Approximate values from a learned model for materials that may not exist (not first-principles results):

formula & space group & case & method & remark & result \\
\hline
(100)-oriented orthorhombic CBi surface & Fmmm, no. 69 & - & an ML model of the study of adsorption in HSE06 (starting from r²SCAN's structures) & - & E_ad of Cl using HSE06 -0.29 eV \\
ilmenite-type CaSnO₃(0001) on a cubic SiC₂N₄(111) substrate & - & - & ML-r²SCAN+rVV10 with HSE06 band edges & - & valence band step from SiC₂N₄ to CaSnO₃ -0.79 eV \\
orthorhombic UTePd & Pnma, no. 62 & - & ML-HSE & - & estimated band gap E_g 0.18 eV \\
cubic ClH & Fm-3m, no. 225 & - & ML-r²SCAN+rVV10 & - & compression modulus 12.5 GPa \\
Pd4Rh3Th & Cmcm & - & ML-r²SCAN & - & estimated band gap E_g 0.00 eV \\
junction between In₀.₃₇₅Al₀.₁₈₇₅Ga₀.₄₃₇₅As and Ge, coherently strained to (110)-oriented Si₀.₂₁₈₇₅Ge₀.₇₈₁₂₅ & - & - & ML-HSE06 with spin–orbit coupling & this method failed a lab check & conduction band step from In₀.₃₇₅Al₀.₁₈₇₅Ga₀.₄₃₇₅As to Ge 0.05 eV \\
β-Ga₂O₃(001)/V₃Ge interface & - & - & ML-r²SCAN with HSE06 band edges & this method failed a lab check & electron Schottky barrier 0.10 eV \\
crystalline Nb3Ru on amorphous SiO2 & - & - & ML-r²SCAN & a learned potential made the glass; this method failed a lab check & effective work function 4.06 eV \\
film of β′-NbRu(101) on tetragonal TeO₂(101) & - & - & ML-r²SCAN+rVV10 with HSE06 band edges & this method failed a lab check & electron Schottky barrier 1.50 eV \\
cubic LaF₃ (lanthanum fluoride) & Pm-3m, no. 221 & (110)-oriented surface, from the bulk band edges & ML-HSE & - & ionization potential 10.48 eV \\
Pd3Pt4Cu & C2/m & - & ML-r²SCAN & - & plasma frequency 4.73 eV \\
(001)-oriented orthorhombic Sr₃AlSb₃ surface & Cmce, no. 64 & from the bulk band edges & ML-r²SCAN+rVV10 & - & ionization potential 3.69 eV \\
Sn(101) contact to 1L-h-BN & - & - & ML-r²SCAN+rVV10 & - & W_ad (unrelaxed) 0.27 J m⁻² \\
Re(0001) contact to 1L-ZrS₂ & - & - & ML-r²SCAN+rVV10 & - & W_ad (unrelaxed) 1.76 J m⁻² \\
Si(111)/NbPd₃ interface, with Al segregated at the interface & - & - & ML-r²SCAN & - & specific interface energy γ_i -0.19 J m⁻² \\
SiO₂(001) (P4₁2₁2)/anti-Ruddlesden–Popper Ca₄Bi₂O(001) & - & - & ML-r²SCAN+rVV10 & this method failed a lab check & work of separation (WoS) 1.75 J m⁻² \\
cubic Li₂Se(110) on a tetragonal Ba₃TiS₅(001) substrate & - & - & ML-r²SCAN+rVV10 with HSE06 band edges & - & valence band step from Ba₃TiS₅ to Li₂Se -0.75 eV \\
Ca in Al at 500 K & - & - & ML-r²SCAN & - & grain boundary segregation free energy -1.11 eV \\
a-Co₀.₄₁W₀.₂₄Si₀.₃₅ & - & - & ML-r²SCAN & a learned potential made the glass & mass density 10.57 g cm⁻³ \\
NaCl-type ThGe(100)/cubic SrO(100) & - & - & ML-r²SCAN+rVV10 & this method failed a lab check & work of separation (WoS) 0.84 J m⁻² \\
glassy Co₀.₁₉B₀.₅₆N₀.₂H₀.₀₅ (2.775 g/cc) & - & - & ML-r²SCAN+rVV10 & a learned potential made the glass & formation energy relative to the pure elements -0.17 eV atom⁻¹ \\
Fm-3m LiBr(100) on P42/nmc ZrO2(001) & - & - & ML-r²SCAN+rVV10 with HSE06 band edges & - & valence band step from ZrO₂ to LiBr 1.51 eV \\
a-W₀.₅₉Mo₀.₁B₀.₃₁ & - & - & ML-r²SCAN & a learned potential made the glass & formation energy relative to the pure elements 0.10 eV atom⁻¹ \\
hexagonal Sc₄C₂BiAs & P-6m2, no. 187 & - & ML-r²SCAN & - & estimated band gap E_g 0.00 eV \\
Si(111)/NbPd₃ interface & - & - & ML-r²SCAN with HSE06 band edges & this method failed a lab check & electron Schottky barrier 0.60 eV \\
rhombohedral Ti₃Ga₄Sn₃N & R-3m, no. 166 & - & ML-r²SCAN & - & plasma frequency 4.13 eV \\
Ta4GaP & P4/mcc & neutral Ta vacancy, Ta-rich & ML-r²SCAN & - & formation energy 2.35 eV \\
orthorhombic Sr₅Ca & Pmmn, no. 59 & - & ML-r²SCAN & - & modulus of elasticity in shear 6.5 GPa \\
orthorhombic La₂Y₄Zn₃S₁₂ & Amm2, no. 38 & antisite Y on the Zn sublattice (YZn) & ML-DD-RSH-CAM & further charges may be stable & (+1/0) thermodynamic transition level above the valence band edge 2.68 eV \\
hexagonal Hf₃Te₄ & P6₃/m, no. 176 & - & ML-r²SCAN & - & heat of formation -0.86 eV atom⁻¹ \\
Ce3Al9Cu3Sb5O27 & I-43m & - & ML-r²SCAN & - & electronic contribution to the dielectric constant 4.11 \\
a-SiO₂/a-HfO₂ heterostructure with a ternary oxide interlayer of 75 cation% Tb and 25 cation% Ho & - & - & ML-r²SCAN & a learned potential made the glass; this method failed a lab check; the HfO2 is largely crystalline & ΔVt -0.396 V \\